Task: estimate the ML-r²SCAN+rVV10 result for triclinic Sn2VO6B (#1).
Answer: hole density-of-states effective mass 2.5 m_e

Task: estimate the ML-r2SCAN meta-GGA result for hexagonal Mn6RuGe6 (#191) (remark: probably metallic, and in good metals electrons carry most of the heat).
Answer: minimum lattice thermal conductivity 1.1 W/m·K

Q: What does ML-r²SCAN+rVV10 and r²SCAN give for rhombohedral Zn4NiSe5 (#160)?
A: The largest longitudinal open-circuit electric field per unit uniaxial stress is 17 mV m/N.

Q: What does ML-r²SCAN+rVV10 give for AuSn (10-11) (P63/mmc) with a WSi2 (001) (I4/mmm) overlayer?
A: The ΔΦ (film relative to the substrate) is 0.0 eV.

Task: estimate the ML-r²SCAN and PBEsol+U result for K2ScO4 (I41/a).
Answer: lattice contribution to the static dielectric constant 5

Task: estimate the ML-r2SCAN meta-GGA result for rhombohedral As16Pd3Rh3Au2 (#166).
Answer: spectral reflectance R(λ) at 550 nm 55 %

Task: estimate the ML-r2SCAN meta-GGA result for cubic GeN2 (#205).
Answer: vibrational Helmholtz free energy at 50 K 100 meV/atom

Task: estimate the ML-r²SCAN+U+rVV10 result for triclinic Co2KCsBr8 (#2).
Answer: energy separation to the next valence band of the same spin 0.00 eV